Task: estimate the ML-r2SCAN on a learned potential's paths result for Rb migration by the vacancy mechanism in Rb3Ge4 (P-4) (path: the easiest).
Answer: migration barrier 0.3 eV

Task: estimate the ML-HSE06 on a learned potential's paths result for antimony hopping between interstitial positions in SbTe2 (#140) (ion charge: 2, path: the easiest).
Answer: migration barrier 0.2 eV

Task: estimate the ML-r2SCAN on a learned potential's paths result for platinum diffusion via vacancies in FeCu5Pt6Au (#8) (path: the easiest).
Answer: migration barrier 1.5 eV

Q: What does ML-r2SCAN+rVV10 on a learned potential's paths give for silver hopping between interstitial positions in AlAuAg (#194) (path: the easiest)?
A: The migration barrier is 0.1 eV.

Q: What does ML-r2SCAN on a learned potential's paths give for hydrogen diffusion via vacancies in Te3H4Se3O20 (#2) (ion charge: 1, path: the easiest)?
A: The migration barrier is 1.1 eV.

Q: What does ML-r2SCAN on a learned potential's paths give for sulfur diffusion via vacancies in Ti3CoNi2S6 (#62) (path: the easiest)?
A: The migration barrier is 1.7 eV.

Q: What does ML-r2SCAN on a learned potential's paths give for zinc diffusion via vacancies in ZnSb2 (#96) (ion charge: 2, path: the easiest)?
A: The migration barrier is 1.1 eV.

Q: What does ML-r2SCAN on a learned potential's paths give for K migration by the vacancy mechanism in K2MnRh2S6 (C2/m) (charge: 1, path: the easiest)?
A: The migration barrier is 0.6 eV.

Task: estimate the ML-r2SCAN on a learned potential's paths result for copper diffusion via vacancies in CuIn (#12) (path: the easiest).
Answer: migration barrier 1.0 eV

Q: What does ML-r2SCAN on a learned potential's paths give for silicon hopping between interstitial positions in CaCoIrSi2 (#119) (path: the easiest)?
A: The migration barrier is 1.1 eV.

Task: estimate the ML-r2SCAN on a learned potential's paths result for antimony diffusion via vacancies in Pt5InSb (#123) (path: the easiest).
Answer: migration barrier 2.7 eV

Task: estimate the ML-r2SCAN on a learned potential's paths result for O migration by the vacancy mechanism in Ba6Tc2ON6 (R-3) (path: the easiest).
Answer: migration barrier 2.1 eV

Q: What does ML-r2SCAN on a learned potential's paths give for gadolinium diffusion via vacancies in gadolinium niobate (#141) (ion charge: 3, path: the easiest)?
A: The migration barrier is 2.5 eV.

Task: estimate the ML-r2SCAN on a learned potential's paths result for oxygen diffusion via vacancies in gallium oxide (#60) (ion charge: -2, path: the easiest).
Answer: migration barrier 1.1 eV

Q: What does ML-r2SCAN on a learned potential's paths give for Se migration by the interstitial mechanism in CdSe (P63/m) (path: the easiest)?
A: The migration barrier is 0.4 eV.

Task: estimate the ML-r2SCAN on a learned potential's paths result for gallium hopping between interstitial positions in gallium (#227) (path: the easiest).
Answer: migration barrier 0.1 eV

Task: estimate the ML-r2SCAN on a learned potential's paths result for boron hopping between interstitial positions in NbV5B14 (#142) (path: the easiest).
Answer: migration barrier 0.7 eV

Task: estimate the ML-HSE06 on a learned potential's paths result for cobalt hopping between interstitial positions in Li2CoW2O8 (#2) (ion charge: 3, path: the easiest).
Answer: migration barrier 1.2 eV

Task: estimate the ML-HSE06 on a learned potential's paths result for scandium diffusion via vacancies in ScSi3N5 (#19) (ion charge: 3, path: the easiest).
Answer: migration barrier 2.4 eV

Q: What does ML-r2SCAN on a learned potential's paths give for boron diffusion via vacancies in VFe3B4 (#25) (path: the easiest)?
A: The migration barrier is 0.9 eV.

Q: What does ML-r2SCAN+rVV10 on a learned potential's paths give for gold hopping between interstitial positions in Ba2RuAuN (#123) (path: the easiest)?
A: The migration barrier is 0.4 eV.

Task: estimate the ML-r2SCAN on a learned potential's paths result for Ta migration by the interstitial mechanism in Ta (P42/mnm) (path: the easiest).
Answer: migration barrier 0.3 eV

Q: What does ML-r2SCAN on a learned potential's paths give for niobium hopping between interstitial positions in Sr2Nb3Si (#69) (path: the easiest)?
A: The migration barrier is 0.6 eV.

Task: estimate the ML-r2SCAN on a learned potential's paths result for strontium diffusion via vacancies in Sr3AlMo2 (#62) (path: the easiest).
Answer: migration barrier 0.5 eV

Q: What does ML-r2SCAN on a learned potential's paths give for selenium diffusion via vacancies in SiSe3 (#2) (ion charge: -2, path: the easiest)?
A: The migration barrier is 0.8 eV.

Q: What does ML-r2SCAN+rVV10 on a learned potential's paths give for tellurium diffusion via vacancies in Nb4Zn2Cr3Te12 (#160) (path: the easiest)?
A: The migration barrier is 1.4 eV.

Task: estimate the ML-r2SCAN on a learned potential's paths result for Y migration by the vacancy mechanism in Y7Ir3 (P63mc) (path: the easiest).
Answer: migration barrier 0.7 eV

Q: What does ML-HSE06 on a learned potential's paths give for Sb migration by the interstitial mechanism in BiSbMoS5 (P212121) (charge: 2, path: the easiest)?
A: The migration barrier is 0.5 eV.

Q: What does ML-HSE06 on a learned potential's paths give for oxygen diffusion via vacancies in yttrium tantalate (#13) (ion charge: -2, path: the easiest)?
A: The migration barrier is 1.0 eV.

Q: What does ML-r2SCAN+rVV10 on a learned potential's paths give for S migration by the interstitial mechanism in As2S3 (Pnma) (path: the easiest)?
A: The migration barrier is 0.5 eV.

Task: estimate the ML-r2SCAN on a learned potential's paths result for rhodium diffusion via vacancies in spinel CdRh2O4 (ion charge: 2, path: the easiest).
Answer: migration barrier 1.5 eV

Task: estimate the ML-r2SCAN on a learned potential's paths result for tellurium hopping between interstitial positions in AgGe2Te3 (#164) (path: the easiest).
Answer: migration barrier 0.2 eV